Machine-learning estimates, not calculations

At the surrogate hybrid DFT (HSE06) level, the Te–Ga complex (Te$_\text{O}$–Ga$_\text{Si}$) in alpha-quartz SiO$_2$ (P3$_2$21) (remark: shallow levels aren't counted) shows an ε(3+/+) − E$_v$ of 1.01 eV. According to ML-predicted hybrid DFT (HSE06), S on N's site next to Si on N's site in wurtzite AlN (P63mc) (remark: shallow levels aren't counted) has an ε(0/-) − E$_v$ of 5.59 eV. At the ML-predicted hybrid DFT (HSE06) level, the Cr–Sn complex (Cr$_\text{i}$–Sn$_\text{In}$) in cubic In$_2$O$_3$ (remark: shallow levels aren't counted) shows an ε(2+/+) − E$_v$ of 2.11 eV. According to surrogate hybrid DFT (HSE06), the Hf–Br complex (Hf$_\text{Al}$–Br$_\text{O}$) in α-Al$_2$O$_3$ (R-3c) (remark: shallow levels aren't counted) has an ε(2-/3-) − E$_v$ of 8.09 eV. At the estimated hybrid DFT (HSE06) level, the Y–Ba complex (Y$_\text{Zr}$–Ba$_\text{Hf}$) in ordered Hf$_{0.5}$Zr$_{0.5}$O$_2$ (Pc) (ordered alloy phase) (remark: shallow levels aren't counted) shows an ε(2+/+) − E$_v$ of 0.51 eV. According to ML-predicted hybrid DFT (HSE06), the W–Fe complex (W$_\text{Zn}$–Fe$_\text{In}$) in InGaZnO$_4$ (P2/m) (ordered alloy phase) (remark: shallow levels aren't counted) has an ε(+/0) − E$_v$ of 2.95 eV. At the estimated hybrid DFT (HSE06) level, the Mn–Co complex (Mn$_\text{i}$–Co$_\text{i}$) in m-ZrO$_2$ (remark: shallow levels aren't counted) shows an ε(4+/3+) − E$_v$ of 2.23 eV. According to ML-predicted hybrid DFT (HSE06), Ag on Ga's site next to Be on In's site in CuAu-I ordered InGaAs2 (P-4m2) (an ordered alloy) (remark: shallow levels aren't counted) has an ε(-/2-) − E$_v$ of 0.36 eV. At the estimated hybrid DFT (HSE06) level, interstitial Be next to interstitial O in HfO2 (Pca21) (remark: shallow levels aren't counted) shows an ε(3+/2+) − E$_v$ of 0.39 eV. At the ML-hybrid DFT (HSE06) level, the N–H complex (N$_\text{i}$–H$_\text{i}$) in C (Fd-3m) (remark: shallow levels aren't counted) shows an ε(+/0) − E$_v$ of 0.68 eV. According to ML-hybrid DFT (HSE06), the Ni–Y complex (Ni$_\text{i}$–Y$_\text{Zr}$) in zircon-type ZrSiO$_4$ (remark: shallow levels aren't counted) has an ε(+/0) − E$_v$ of 2.89 eV. According to ML-estimated hybrid DFT (HSE06), the F–Cu complex (F$_\text{i}$–Cu$_\text{i}$) in α-GaN (remark: shallow levels aren't counted) has an ε(2+/+) − E$_v$ of 0.11 eV. According to ML-predicted hybrid DFT (HSE06), the O–Al complex (O$_\text{Zn}$–Al$_\text{Zn}$) in wurtzite ZnO (P6$_3$mc) (remark: shallow levels aren't counted) has an ε(+/0) − E$_v$ of 1.75 eV. At the estimated hybrid DFT (HSE06) level, the Cl–Ca complex (Cl$_\text{O}$–Ca$_\text{Sn}$) in rutile SnO$_2$ (remark: shallow levels aren't counted) shows an ε(3+/+) − E$_v$ of 0.52 eV. At the ML-predicted hybrid DFT (HSE06) level, the Mg–Fe complex (Mg$_\text{B}$–Fe$_\text{B}$) in BN (F-43m) (remark: shallow levels aren't counted) shows an ε(-/2-) − E$_v$ of 4.75 eV. At the ML-predicted hybrid DFT (HSE06) level, the Cr–C complex (Cr$_\text{i}$–C$_\text{i}$) in Cu$_2$O (Pn-3m) (remark: shallow levels aren't counted) shows an ε(+/0) − E$_v$ of 0.55 eV. According to ML-predicted hybrid DFT (HSE06), vanadium in an interstitial position complexed with a Hf substitutional on Al in rhombohedral LaAlO$_3$ (remark: shallow levels aren't counted) has an ε(3+/2+) − E$_v$ of 3.15 eV. According to surrogate hybrid DFT (HSE06), the Sb–N complex (Sb$_\text{B}$–N$_\text{As}$) in c-BAs (remark: shallow levels aren't counted) has an ε(+/0) − E$_v$ of 1.22 eV. According to ML-predicted hybrid DFT (HSE06), the Nb–B complex (Nb$_\text{Ga}$–B$_\text{Ga}$) in cubic GaAs (remark: shallow levels aren't counted) has an ε(+/0) − E$_v$ of 0.68 eV. According to ML-predicted hybrid DFT (HSE06), the Mn–Mg complex (Mn$_\text{i}$–Mg$_\text{Si}$) in β-Si$_3$N$_4$ (remark: shallow levels aren't counted) has an ε(-/2-) − E$_v$ of 4.54 eV. According to ML-predicted hybrid DFT (HSE06), vanadium in an interstitial position complexed with a Sn substitutional in diamond-cubic Ge (Fd-3m) (remark: shallow levels aren't counted) has an ε(+/0) − E$_v$ of 0.7 eV. At the ML-predicted hybrid DFT (HSE06) level, the Na–Cl complex (Na$_\text{i}$–Cl$_\text{i}$) in diamond cubic Si (remark: shallow levels aren't counted) shows an ε(2+/+) − E$_v$ of 0.7 eV. At the ML-hybrid DFT (HSE06) level, the vacancy–Mg complex (Vac$_\text{Ga}$–Mg$_\text{Ga}$) in cubic GaSb (remark: shallow levels aren't counted) shows an ε(0/-) − E$_v$ of 0.1 eV. According to ML-predicted hybrid DFT (HSE06), the N–Co complex (N$_\text{i}$–Co$_\text{i}$) in 4H-SiC (remark: shallow levels aren't counted) has an ε(2+/+) − E$_v$ of 0.44 eV.